CrH6Mo2N6 in P63/mcm; ML-r²SCAN+rVV10 shifted to the HSE06 gap; onset of direct absorption at 10 per μm: 2.70 eV
Cu2FeIr2Y2Zn in P4/mmm; ML-r2SCAN; highest plasma frequency: 3.83 eV
NaAl(BH4)4 in Fddd; ML-HSE06; refractive index: 1.521
Mo5N12Zr5 in Cmmm; ML-r2SCAN; Poisson ratio: 0.266
LaTaSnRu2 in Cm; ML-r2SCAN; predicted band gap with spin-orbit coupling: 0.00 eV
cubic Ir(110)/monoclinic Lu2SiO5(11-1) stack; ML-r²SCAN+rVV10 with HSE06 band edges (remark: this method failed a lab check); hole barrier: 3.49 eV
As4Ir3PdY2 in P-4m2; ML-r2SCAN; permittivity at 633 nm (ε1): 0.4
CaK2Nd2O10P2 in Cc; ML-r²SCAN and HSE06; largest shear d: 5.3 pC/N
C7H8N4S in P21; ML-r2SCAN; hole Frohlich coupling: 3.9
NaGd(SeO3)2 in Pnma; ML-r²SCAN shifted to the HSE06 gap; onset of direct absorption at 10 per μm: 6.07 eV
Ba4Ta2In3 in C2/m; ML-r2SCAN; reflectance (633 nm): 49.3 %
Co7Ir in Fm-3m; ML-r2SCAN; log moment slope with log volume: 0.53
CI2Lu2 in P-3m1; ML-r²SCAN+rVV10; electron mass (in the ab plane): 0.288 m_e
Ir4MgY in F-43m; ML-r2SCAN; interband ε2 (5 eV): 6.76
Ba7LaMnNb15O48 in P1; ML-r2SCAN; cohesive energy: 6.65 eV/atom
AgPdTi4Zn2 in R-3m; ML-r2SCAN; permittivity at 633 nm (ε2): 17.2